The numbers that follow are not calculations or measurements: all are machine-learned estimates of what the specified method would give. Some random noise has been added.

Estimated bulk-to-interface transfer energy (dopant energy at the best interface site minus that in the semiconductor) for a single B interstitial at the interface between Na and Si(100) (remark: an idealized interface) (estimated DFT (r2SCAN)): -2.45 eV.
What does estimated DFT (r2SCAN) give for the bulk-to-interface transfer energy (dopant energy at the best interface site minus that in the semiconductor) of the WGe2/Si(110) heterointerface hosting a substitutional Bi atom (remark: an idealized interface)? about -1.4 eV.
System: one O atom in an interstitial position at an interface site in the Al/Si(110) stack (remark: an idealized interface); functional: estimated DFT (r2SCAN); dopant segregation energy (positive if the dopant prefers the semiconductor interior to every interface site): about -1.1 eV.
In estimated DFT (r2SCAN), the dopant segregation energy (best interface site relative to the semiconductor interior, negative if the interface is preferred) associated with the Sn_Si substitutional defect at the junction of TiAl and Si(100) (remark: an idealized interface) is about 0.12 eV.
Estimated DFT (r2SCAN) puts the segregation energy per dopant atom for Ga on a host lattice site at the plane of contact between Nb and Ge(111) (remark: an idealized interface) at about -0.23 eV.
The best-site segregation energy (interface minus semiconductor interior) obtained with estimated DFT (r2SCAN) for an extra Na atom between lattice sites at the junction of Sc3Si5 and Ge(100) (remark: an idealized interface) is about -1.15 eV.
What does estimated DFT (r2SCAN) give for the segregation energy (energy change on moving the dopant from inside the semiconductor to its most stable interface site) of substitutional Bi on the Ge site at an interface site in the W/Ge(111) stack (remark: an idealized interface)? -1.8 eV.
